# ML estimates for possibly hypothetical materials (not first-principles results)

[ML-r²SCAN] orthorhombic Sr3Au2Zn2 intermetallic (space group Immm): resistivity times mean free path along worst axis = 24.9 ×10⁻¹⁶ Ω m²
[ML-r²SCAN] monoclinic lanthanum chromium arsenide LaCr2As5 (space group P2/c): interband ε2 (5 eV) = 11.0
[ML-r²SCAN] Sr2NbN3 (space group Cmc21): mean longitudinal polar phonon = 59.2 meV
[ML-r2SCAN+rVV10 with HSE06 band edges] Zn3P2 (001) (P4_2/nmc)/MgSe2 (100) (Pa-3): conduction offset (film less substrate) = -0.20 eV
[ML-r²SCAN] orthorhombic Mn10Pt15Au3 intermetallic (space group Cmcm): states at Fermi level = 0.350 per eV per atom
[ML-r2SCAN+rVV10] CdGa2S4 (space group I-4), (001) surface: filled surface states above valence top = 0.70 eV
[ML-r2SCAN+rVV10] orthorhombic cadmium indium arsenide Cd2InAs4 (space group Pnma): Young's modulus = 50 GPa
[ML-r²SCAN] tetragonal Ti2NbCo3 intermetallic (space group P4/mmm): longitudinal sound speed = 6.21 km/s
[ML-r2SCAN+U] monoclinic rubidium manganese thallium oxide Rb2MnTlO5 (space group Pm): highest phonon frequency = 884 cm-1
[ML-r²SCAN] orthorhombic Zr4AgBGe2 (space group Pmm2): interband ε2 (0.5 eV) = 46
[ML-r2SCAN+SOC] orthorhombic PbLaO2Br (space group Cmcm): conduction spin splitting coefficient α = 0.0000 eV Å
[ML-DD-RSH-CAM] hexagonal indium monophosphide (space group P6_3mc), substitutional S impurity at the P site (remark: further charges may be stable): transition level below conduction band (+1/0) = 0.00 eV
[ML-r2SCAN with HSE06 band edges] tetragonal hafnium zirconium oxide HfZr3O8 (space group I-42m), substitutional Nb impurity at the Zr site, in the growth regime where the defect forms most readily (remark: further charges may be stable): formation energy with Fermi level at valence band top (charge +1) = -3.11 eV
[ML-r²SCAN] cubic palladium copper boride Pd5Cu5B2 (space group F-43m): interband ε2 (3 eV) = 11.1
[ML-r²SCAN] tetragonal ZrMnNiSn2Pt (space group P-42m): volume = 18.9 Å³/atom
[ML-r2SCAN+rVV10] orthorhombic Si3H5CdNO2S (space group P2_12_12_1): universal anisotropy index = 0.92